Approximate values from a learned model:

Y3AcBi8Ta4O28 in P2/m
functional: ML-r2SCAN meta-GGA
hole mass: 2.46 m_e